Provenance: each value below was estimated by a machine-learned model emulating the named method, and none was calculated or measured. Some random noise has been added.

For a pair of adjacent defects in SiGe (F-43m) comprising a vacancy left by a missing Ge atom and a single Br atom replacing Ge, we find the estimated HSE06 neutral binding energy (referenced to the two isolated neutral defects, positive if pairing is favoured) to be 2.8 eV.
The estimated HSE06 result for the pair binding strength (energy by which the neutral pair lies below its separate neutral constituents) of a single Cu interstitial directly beside the Ru_i defect in SiGe, ordered as zinc blende (the real alloy is random) is about 0.6 eV.
Within the estimated HSE06 approximation, the attachment energy (one extra neutral interstitial joining a neutral cluster, positive if bound) for a cluster of four Be substituted next to a vacancy in Ge after capturing a single H interstitial takes the value 1.74 eV.
The estimated HSE06 data give the association energy (energy released on pairing, with all species neutral) for an interstitial H atom immediately neighbouring interstitial Pt in germanium as about 1.5 eV.
For the first-neighbour pair formed by Na substituting for Ge and the Cl_Ge substitutional defect in germanium, the binding energy (cost of moving the two defects far apart, all species neutral) at the estimated HSE06 level of theory is about 3.2 eV.
Here the interstitial trapping energy (energy before capture minus energy after, neutral charge states throughout) for the complex formed when the F interstitial joins the vacancy-dopant cluster CV in germanium is given by estimated HSE06 as 1.90 eV.
As for the 1NN complex of Bi on the Ge sublattice with a single Ge vacancy in SiGe, ordered as zinc blende (the real alloy is random) (remark: all defects neutral), the defect-pair binding energy with estimated HSE06 comes out at 2.02 eV.
In this work, the interstitial trapping energy for an interstitial Cu atom held at a monovacancy with one Zn substituted in its first shell in Si (remark: all defects neutral) at the estimated HSE06 level is 3.0 eV.
For the attachment energy (one extra neutral interstitial joining a neutral cluster, positive if bound) for an interstitial Zn atom trapped by a single Mg4V defect in Si (Fd-3m), the estimated HSE06 value is 3.5 eV.
The entry for an interstitial Ti atom added to the Al2V complex in germanium records the estimated HSE06 trap binding energy (last interstitial only, all species neutral, positive if trapped) as 2.4 eV.
In the estimated HSE06 description of a single Pt interstitial immediately neighbouring substitutional Te in silicon (remark: all defects neutral), the pair binding energy is 0.8 eV.
Applied to Sr substituting for Si directly beside an interstitial Pt atom in SiGe, estimated HSE06 gives the binding energy (neutral pair relative to its separate neutral parts, positive if bound) as about 2.8 eV.
Using estimated HSE06, we find that the neutral complex binding energy for the nearest-neighbour configuration of substitutional Zn on the Ge site and Li occupying one Ge site in SiGe is about 0.7 eV.
As for the vacancy-dopant cluster P3SnV in Ge (Fd-3m) (remark: all defects neutral), the total cluster binding energy with estimated HSE06 comes out at about 4.7 eV.
